Throughout this document, values are a machine-learned model's estimates of what the named functional would produce, not calculations or measurements. Some random noise has been added.

The total association energy (energy released when the vacancy and all dopants come together, all species neutral) obtained with surrogate HSE06 for a cluster of one B and two N substituted next to a vacancy in Ge (Fd-3m) is 3.86 eV.
Surrogate HSE06 puts the incremental interstitial binding energy for germanium containing an interstitial Li atom attached to the vacancy-dopant cluster N3V (remark: all defects neutral) at 2.46 eV.
For a system consisting of a defect pair in SiGe (F-43m) with one Y atom in place of a host Ge atom next to an interstitial Nb atom, the surrogate HSE06 defect-pair binding energy (all species neutral, positive for attraction) is 1.9 eV.
The table lists the surrogate HSE06 defect-pair binding energy (all species neutral, positive for attraction) for one Na atom in an interstitial position adjacent to a substitutional Sn atom in germanium as about 0.36 eV.
The stepwise interstitial binding energy that surrogate HSE06 assigns to the S_i defect trapped by a vacant site bordered by one B in substitutional positions in Si (Fd-3m) (remark: all defects neutral) is 5.5 eV.
Surrogate HSE06 predicts the pairwise binding energy for Be substituting for Si immediately neighbouring Li occupying one Si site in Si (remark: all defects neutral) to be about 2.0 eV.
For the Zr_i defect bound to a cluster of two Mg substituted next to a vacancy in silicon (remark: all defects neutral), the incremental interstitial binding energy expected from surrogate HSE06 is 1.6 eV.
For a complex of the Ni_Si substitutional defect and an extra Hf atom between lattice sites at nearest-neighbour separation in silicon, surrogate HSE06 gives the pair binding energy (energy of the isolated neutral defects minus that of the neutral pair) as 2.4 eV.
With exchange and correlation described by surrogate HSE06, the pairwise binding energy for the nearest-neighbour pair of Zn on a host lattice site and an extra F atom between lattice sites in silicon (remark: all defects neutral) is about 2.18 eV.
